Crystal  Symmetry  System  Functional  Remark  Acceptor ionization energy (−/0) [eV]
SeInS2  Pna21  Se vacancy  ML-HSE06 hybrid DFT  further charges may be stable  1.48
WMo3Se8  P-6m2  Mo vacancy  ML-HSE06 hybrid DFT  further charges may be stable  0.51